Output of a DFT surrogate for possibly hypothetical materials (not calculations)

ML-r2SCAN run on monoclinic Pb2AuSe4 (P2_1/c) finished: mean electron effective mass = 0.66 m_e
an ML model of a dielectric-dependent hybrid with spin–orbit coupling run on AgTaO3/PbTi0.25Ge0.75O3 on SrTiO3(001) (remark: this method failed a lab check) finished: electron barrier from the first layer into the second = -0.29 eV
ML-HSE06 with spin–orbit coupling run on Hg0.1875Mg0.8125Se/In0.9375Ga0.0625As0.5P0.5 on In0.375Al0.625As(001) (remark: this method failed a lab check) finished: electron barrier from the first layer into the second = -0.40 eV
ML-HSE06 on a learned potential's paths run on tetragonal ordered Mg0.5Cd0.5Te (P-4m2), migration of the Cd vacancy, ion charge: 2, path: the easiest finished: migration barrier = 0.89 eV
ML-r2SCAN run on a-Al0.53Sr0.34Si0.13O1.4 (remark: a learned potential made the glass) finished: formation energy = -3.18 eV/atom
ML-r2SCAN+rVV10 run on Sr4SbPO (I4mm) finished: shear modulus = 31.4 GPa
ML-r2SCAN+U run on LiNiSbO4 (Pmc21) finished: formation energy = -1.72 eV/atom
ML-r2SCAN run on Mg5In6Sn (Immm) finished: bulk modulus = 46.7 GPa
ML-r2SCAN run on YGa/CdSe(0001) contact finished: interface energy = -1.61 J/m²
ML-r2SCAN+rVV10 with HSE06 band edges run on tetragonal PdHg(110)/orthorhombic PdSe2(001) Schottky contact (remark: this method failed a lab check) finished: electron barrier = 0.22 eV
ML-r2SCAN run on tetragonal La2Rh4GeSi3 (P-4m2) finished: bulk modulus = 149 GPa
ML-r2SCAN+rVV10 with HSE06 band edges run on Rh(110)/MoS2 monolayer junction (remark: this method failed a lab check) finished: electron barrier = 0.85 eV
ML-r2SCAN+rVV10 run on amorphous Ag7Te59S34 (remark: a learned potential made the glass) finished: density = 5.12 g/cm³
ML-r2SCAN run on rhombohedral Mn2Co12Al7 (R-3) finished: bulk modulus = 182 GPa
ML-r2SCAN run on cubic Fr2KRuF6 (Fm-3m) finished: bulk modulus = 38.6 GPa
ML-r2SCAN run on monoclinic Zr3Sc6ZnGe9Pd2 (C2/m) finished: plasma frequency = 2.25 eV
ML-r2SCAN run on interface between Cd3Ni and amorphous ZrO2 (remark: a learned potential made the glass) finished: unrelaxed work of separation = 0.56 J/m²
ML-r2SCAN+rVV10 run on N-terminated tungsten carbide-structured TaN(10−12)/Sc(0001) interface (remark: this method failed a lab check) finished: work of separation = 4.38 J/m²
ML-r2SCAN run on (001)-oriented tetragonal DyAu2Al2 surface (P4/nmm) finished: work function = 3.92 eV
ML-HSE06 with spin-orbit coupling where it matters, over all directions run on Cs3RbAu2H6 (P-3m1) finished: mean electron effective mass = 0.59 m_e
ML-r2SCAN+rVV10 run on tetragonal CuGaS2(110) with a hexagonal ZnO(11-20) overlayer (remark: this method failed a lab check) finished: work of separation = 0.92 J/m²
ML-r2SCAN+rVV10 run on orthorhombic AlGaN2(100) [wurtzite (11-20)] with a tetragonal HfSiO4(110) overlayer, fit 2 (remark: this method failed a lab check) finished: work of separation = 1.26 J/m²
ML-r2SCAN, quasi-harmonic to first order run on monoclinic Co7Si2Sn3P7 (P2/m) finished: mean linear thermal expansion at 300 K by r2SCAN = 9.3 10⁻⁶/K
ML-r2SCAN run on amorphous Al oxynitride with 44% N (remark: a learned potential made the glass) finished: static dielectric constant = 9.3
ML-r2SCAN run on (P,La)Ox-inserted amorphous SiO2/HfO2 (inserted cations: 75% P, 25% La) (remark: a learned potential made the glass; this method failed a lab check; the HfO2 is largely crystalline) finished: threshold shift = -0.541 V
ML-r2SCAN+rVV10 run on orthorhombic Zr2Se(100) with a tetragonal CrO2(110) overlayer (remark: this method failed a lab check) finished: work of separation = 4.02 J/m²
ML-HSE06 run on tetragonal YSn2 (P4_2/mnm) finished: estimated band gap = 0.00 eV
ML-PBEsol with spin–orbit coupling run on orthorhombic Hf2ZrN (Cmmm) finished: phonon-limited resistivity at 300 K = 24.2 μΩ cm
ML-PBEsol run on (111)-oriented cubic FeBe3 surface (Pm-3m) finished: surface energy = 2.77 J/m2
ML-r2SCAN run on Ba9Mg5Zn7Cu6 (P4/mmm) finished: bulk modulus = 25.4 GPa
ML-r2SCAN+rVV10 with HSE06 band edges run on hexagonal WSe2(0001)/tetragonal Ag2BaGeS4(001) heterojunction finished: valence offset (film less substrate) = 0.17 eV
ML-r2SCAN run on (011)-oriented orthorhombic SrCu5Zr surface (Pnma) finished: adsorption energy of H by r2SCAN = -0.76 eV